Here, Ba$_{2}$Mg$_{2}$Ge$_{2}$CdP$_{6}$ has an ML-estimated Debye θ of 299 K.
Here, Y$_{0.94}$Tb$_{0.06}$Ni$_{2}$C$_{2}$ has an ML-estimated Debye θ of 482 K.
Here, Nb2CoO has an ML-estimated Debye θ of 327 K.
Here, Mg$_{2}$Nb$_{2}$Ga$_{3}$Co$_{2}$ has an ML-estimated Debye θ of 313 K.
Here, MnSnPt$_{0.32}$Ir$_{0.68}$ has an ML-estimated Debye θ of 259 K.
Here, LaAlIn$_{2}$ has an ML-estimated Debye θ of 242 K.
Here, NaNdMgWO$_{6}$ has an ML-estimated Debye θ of 455 K.
Here, SrAl0.63Ga0.37Ge has an ML-estimated Debye θ of 303 K.
Here, BaCuTe$_{3}$As has an ML-estimated Debye θ of 174 K.
Here, Ba$_{3}$Ga$_{2}$Sb$_{3}$ has an ML-estimated Debye θ of 172 K.
Here, NbSiTiVZr has an ML-estimated Debye θ of 390 K.
Here, Zn$_{2}$Fe$_{2}$O$_{7}$ has an ML-estimated Debye θ of 458 K.
Here, Mo$_{0.98}$Zr$_{0.02}$B$_{2}$ has an ML-estimated Debye θ of 676 K.
Here, Pb$_{1.5}$Bi$_{0.5}$Pd has an ML-estimated Debye θ of 160 K.
Here, Ca2SGe3 has an ML-estimated Debye θ of 305 K.
Here, LaAlSn5 has an ML-estimated Debye θ of 214 K.